Estimates for ideal, clean interfaces

* interface between Be(0001) and Bi$_{2}$O$_{3}$(−101) (bismite structure): surrogate r²SCAN+rVV10 (remark: this method failed a lab check: a work of adhesion's change between two substrates) reversible work per unit area to separate the interface into two free surfaces 1.53 J m⁻²
* hexagonal Ta$_{2}$GaC(0001) deposited on cubic LaMg(110): surrogate r²SCAN+rVV10 work per unit area to separate the interface into two free surfaces 3.06 J m⁻²